Neural-network predictions for known or invented materials (not first-principles results):

At the ML-r2SCAN+rVV10 level, Zn₂SrAs₂ in No. 164 (calculated at 300 K) shows a phonon thermal conductivity (κph) of 5.3 W/(m K). At the ML-r2SCAN+U level, Ti9VHO17 in C2 (at 300 K) shows a phonon thermal conductivity (κph) of 6.4 W/(m K). According to ML-r2SCAN meta-GGA, GdCN₂I in No. 11 (calculated at 300 K) has a phonon thermal conductivity (κph) of 2.88 W/(m K). According to ML-r2SCAN+rVV10, KHoSe2 in Fmmm (at 300 K) has a phonon thermal conductivity (κph) of 3.22 W/(m K). At the ML-r2SCAN+U level, InFe7H8O16 in P21/c (at 300 K) shows a phonon thermal conductivity (κph) of 6.0 W/(m K). At the ML-r2SCAN+U level, CrO₂H in No. 62 (calculated at 300 K) shows a phonon thermal conductivity (κph) of 52 W/(m K). According to ML-r2SCAN meta-GGA, GaAlLi₂P₈O₂₄ in No. 1 (calculated at 300 K) has a phonon thermal conductivity (κph) of 2.17 W/(m K). At the ML-r2SCAN meta-GGA level, SrNiGe3O8 in Pmm2 (at 300 K) shows a phonon thermal conductivity (κph) of 2.42 W/(m K). According to ML-r2SCAN meta-GGA, Ga₄GeO₈ in No. 12 (calculated at 300 K) has a phonon thermal conductivity (κph) of 15.6 W/(m K). At the ML-r2SCAN meta-GGA level, TaAl₃Mg₃Si₂O₁₄ in No. 150 (calculated at 300 K) shows a phonon thermal conductivity (κph) of 4.6 W/(m K). According to ML-r2SCAN meta-GGA, YSe₂F in No. 12 (calculated at 300 K) has a phonon thermal conductivity (κph) of 2.15 W/(m K). At the ML-r2SCAN+U level, OsNiF₆ in No. 43 (calculated at 300 K) shows a phonon thermal conductivity (κph) of 4.4 W/(m K). According to ML-r2SCAN meta-GGA, TaCaCl₇ in No. 11 (calculated at 300 K) has a phonon thermal conductivity (κph) of 0.57 W/(m K). According to ML-r2SCAN+U, PaCoSr₄O₈ in No. 65 (calculated at 300 K) has a phonon thermal conductivity (κph) of 3.38 W/(m K). According to ML-r2SCAN+U, MgTiMoO6 in P42nm (at 300 K) has a phonon thermal conductivity (κph) of 3.6 W/(m K). At the ML-r2SCAN+rVV10 level, BeZnSn2As4 in I-42m (at 300 K) shows a phonon thermal conductivity (κph) of 20.8 W/(m K). According to ML-r2SCAN+U, Mn₄La₂SrBaO₁₁ in No. 65 (calculated at 300 K) has a phonon thermal conductivity (κph) of 4.4 W/(m K). According to ML-r2SCAN+rVV10, NpK₃Sb₂Te₆ in No. 12 (calculated at 300 K) has a phonon thermal conductivity (κph) of 0.94 W/(m K). At the ML-r2SCAN+rVV10 level, MgAg₂SiTe₄ in No. 121 (calculated at 300 K) shows a phonon thermal conductivity (κph) of 0.93 W/(m K). At the ML-r2SCAN meta-GGA level, ZrIn₅La₃O₁₄ in No. 150 (calculated at 300 K) shows a phonon thermal conductivity (κph) of 1.58 W/(m K). According to ML-r2SCAN+rVV10, AlScAg₂Se₄ in No. 82 (calculated at 300 K) has a phonon thermal conductivity (κph) of 0.49 W/(m K). According to ML-r2SCAN+U, Cr₅V₅O₂F₂₀ in No. 2 (calculated at 300 K) has a phonon thermal conductivity (κph) of 5.4 W/(m K). At the ML-r2SCAN+rVV10 level, Al₂CdTe₄ in No. 82 (calculated at 300 K) shows a phonon thermal conductivity (κph) of 3.7 W/(m K). According to ML-r2SCAN meta-GGA, MoMgSr₂N₄ in No. 31 (calculated at 300 K) has a phonon thermal conductivity (κph) of 6.4 W/(m K).